Estimates, from a fitted model

For each compound: ML-estimated elastic stiffness constant C13 [GPa]; ML-estimated highest Γ-point phonon frequency [cm⁻¹]; ML-estimated shear modulus [GPa]
Ca₂HgO₂F₂ | 54, 542, 37.1
Ta3Si4 | 112, 462, 131
SbB2 (space group P63/mmc) | 31.3, 1050, 69
CsAlBr₃ | 6.2, 381, 5.3
Mo₅As₃ | 143, 329, 91
NaGaSe₂ | 18.9, 262, 14.1
AgGaSSe (space group I-42d) | 54, 347, 18.8
Y₃O₂ | 72, 395, 62
NaVS₃ | 18.1, 476, 11.2
K10N3Cl | 8.7, 367, 7.0
Ba₄GeCl₃F₉ | 30.0, 546, 20.7
CsCr₀.₀₅Fe₀.₉₅F₄ | 20.8, 592, 15.8
FeAsSe₄ | 22.7, 305, 18.3
Tb3Hg2Pt2 | 79, 175, 33.1
Ca7Sc6Al2O19 | 79, 794, 69
tetragonal ordered Zr₀.₂₅Ti₀.₇₅ (space group I4/mmm) | 71, 222, 38.2
F₂ | 2.73, 1108, 3.52
Zn₂MoCO₇ | 53, 1502, 24.9
LuNO4 | 61, 1358, 33.3
SmCo₂B₂C | 124, 1024, 84
Ca₂As₂C₅F₆ | 17.2, 1387, 13.1
Fe₁.₅V₀.₅O₃ | 130, 740, 55
Fe0.2Ru0.8 | 162, 258, 161
Rb₃Dy₅S₉ | 27.8, 294, 29.0
hexagonal MnZn₂ (space group P6₃/mmc) | 54, 238, 47.0